compound, space group, system, method, result
La6ZnSi2Pt6, Pc, -, ML-r2SCAN, unscreened plasma frequency 2.16 eV
Mg2Ir3Sn, P-3m1, "Ir/Sn site exchange, charge: 0", ML-r2SCAN, formation energy of a close antisite pair 2.00 eV